# Surrogate-model predictions for materials that may not exist

1. Ag₂MgMnSeTe₃ (Cm, monoclinic): ML-DFT-HSE06 predicted VBM–CBM gap 0.00 eV
2. CaSn₄S₅ (R3m, rhombohedral): ML-HSE06+D3 predicted VBM–CBM gap 0.59 eV
3. Na₃Sr₂SbO₆ (Fddd, orthorhombic): ML-DFT-HSE06 predicted VBM–CBM gap 4.14 eV
4. EuH₂As₂O₇ (C2/c, monoclinic): ML-DFT-HSE06 predicted VBM–CBM gap 1.33 eV
5. Na₁₂AlGa₃S₁₂ (C2, monoclinic): ML-DFT-HSE06 predicted VBM–CBM gap 3.81 eV
6. Na₂Sr₃I₈ (C2/m, monoclinic): ML-G0W0 with spin-orbit coupling predicted VBM–CBM gap 6.20 eV
7. SrCa₂Fe₆Si₃Sn₃ (Pmm2, orthorhombic): ML-DFT-HSE06 predicted VBM–CBM gap 0.00 eV
8. Tl₃SbS₄ (C2, monoclinic): ML-DFT-HSE06 predicted VBM–CBM gap 2.02 eV
9. Cs2PtH4 (P42/mnm): ML-DFT-HSE06 predicted VBM–CBM gap 4.36 eV
10. La2Co7CuB2Ir2 (P-3m1): ML-DFT-HSE06 predicted VBM–CBM gap 0.00 eV
11. Sc₄AsSe₃ (Cmmm, orthorhombic): ML-DFT-HSE06 predicted VBM–CBM gap 0.00 eV
12. LiSc₂O₃ (Immm, orthorhombic): ML-DFT-HSE06 predicted VBM–CBM gap 0.00 eV
13. Ga₂SiO₅ (P1̄, triclinic): ML-DFT-HSE06 predicted VBM–CBM gap 5.58 eV
14. Dy₄Si₄BiS₁₅ (Pmn2₁, orthorhombic): ML-DFT-HSE06 (remark: 4f levels left out) predicted VBM–CBM gap 0.69 eV
15. Mg₂NiTiO₆ (Fm3̄m, cubic): ML-DFT-HSE06 predicted VBM–CBM gap 1.85 eV
16. Ba₄PtSe₂N₂O₉ (P1̄, triclinic): ML-DFT-HSE06 predicted VBM–CBM gap 3.54 eV
17. NaMgGeAs₂ (P1̄, triclinic): ML-DD-r²SCANH with spin-orbit coupling predicted VBM–CBM gap 1.44 eV
18. Na2Y3ScSnS9 (C2): ML-DFT-HSE06 predicted VBM–CBM gap 2.17 eV
19. Sr₆P₂Te₃ (R3̄c, rhombohedral): ML-DFT-HSE06 predicted VBM–CBM gap 2.25 eV
20. Ir₂Si₃Sb (P2₁, monoclinic): ML-HSEsol predicted VBM–CBM gap 0.04 eV
21. LiMg₂BOSe₃ (Pmn2₁, orthorhombic): ML-DFT-HSE06 predicted VBM–CBM gap 3.67 eV
22. scandium oxide hydroxide (ScO(OH)) (P4̄, tetragonal): ML-HSE06+D3 predicted VBM–CBM gap 5.93 eV
23. Na₃Y₂ScSe₂S₄ (P3̄m1, trigonal): ML-DFT-HSE06 predicted VBM–CBM gap 2.59 eV
24. Tl₃Sr₂NpSe₆ (C2/m, monoclinic): ML-DFT-HSE06 predicted VBM–CBM gap 0.48 eV
25. CsCdCl₄·4H₂O (P1̄, triclinic): ML-DFT-HSE06 predicted VBM–CBM gap 5.13 eV
26. Mn2Ga16CoRh3 (Cmmm): ML-DFT-HSE06 predicted VBM–CBM gap 0.00 eV
27. Ce₁₅Cr₁₂Co₂Se₄₈ (C2/m, monoclinic): ML-DFT-HSE06 predicted VBM–CBM gap 0.00 eV
28. PmTa₂Se₂Br₁₀ (C2/m, monoclinic): ML-HSE06 with spin-orbit coupling (remark: 4f levels left out) predicted VBM–CBM gap 1.49 eV
29. Sr₅Se₃Cl₄ (C2/m, monoclinic): ML-G0W0 with spin-orbit coupling predicted VBM–CBM gap 4.91 eV
30. ordered Sn₀.₂₅Ge₀.₇₅S (R3, rhombohedral): an ML model of an optimally tuned hybrid with spin-orbit coupling predicted VBM–CBM gap 2.06 eV
31. CoSb₁₀H₁₁IO₈ (P2₁, monoclinic): ML-DFT-HSE06 predicted VBM–CBM gap 2.05 eV
32. SrMgSi₂S₆ (I4/mcm, tetragonal): ML-DFT-HSE06 predicted VBM–CBM gap 3.92 eV